P-3m1 PdTe2(0001) on P63mc ZnS(0001)A was studied in ML-r²SCAN+rVV10 with HSE06 band edges (remark: this method failed a lab check), where its n-type Schottky barrier height equals 1.62 eV.

amorphous Sc59Ba41 oxynitride with 39% N was studied in ML-DFT (r2SCAN) (remark: a learned potential made the glass), where its dielectric constant κ (static) equals 19.5.

Within ML-r²SCAN+rVV10, a (10-10)-oriented trigonal Ca<sub>3</sub>Te<sub>2</sub>Se surface (space group P-3m1) (from the bulk band edges) is found to have an ionisation energy of 4.13 eV.

Within ML-HSE06 + spin-orbit coupling, GaAs0.75P0.25/Hg0.0625Mg0.9375S on ZnSe(110) (remark: this method failed a lab check) is found to have a conduction band offset ΔE<sub>c</sub> (positive if lower in the first layer) of 0.10 eV.

Within ML-r²SCAN+rVV10, amorphous As22Al19Ta5Te54 (remark: a learned potential made the glass) is found to have a formation energy per atom (E<sub>form</sub>) of -0.19 eV per atom.

amorphous Al–Se (19 at.% Al and 81 at.% Se) was studied in ML-DFT (r2SCAN) (remark: a learned potential made the glass), where its dielectric constant κ (static) equals 8.9.

Within ML-r²SCAN+rVV10, amorphous In-Ga-Zn-O (cation ratio In:Ga:Zn = 61:26:13) (remark: a learned potential made the glass) is found to have a formation energy per atom (E<sub>form</sub>) of -1.81 eV per atom.

Within ML-DFT (r2SCAN), a neutral O vacancy in SnZrO4 (space group Cmmm) (O-rich) is found to have an E<sub>form</sub> of 4.81 eV.

Within ML-DFT (r2SCAN), tetragonal EuRhAsF (space group P4/nmm) is found to have an estimated band gap of 0.00 eV.

Within ML-r²SCAN+rVV10 with HSE06 band edges, a hexagonal TaB<sub>2</sub>(0001)/tetragonal ZrO<sub>2</sub>(101) Schottky contact (remark: this method failed a lab check) is found to have an n-type Schottky barrier height of 1.33 eV.

Within ML-RPBE, the (0001) surface of TaCo8Al19 (space group P3m1) is found to have an energy of hydrogen adsorption with the revised Perdew–Burke–Ernzerhof (RPBE) functional of -0.58 eV.

Within ML-r²SCAN+rVV10, orthorhombic Na<sub>4</sub>Li<sub>2</sub>LuScCl<sub>12</sub> (space group Fmm2) is found to have an effective mass of a hole (m*<sub>h</sub>) of 4.4 m0.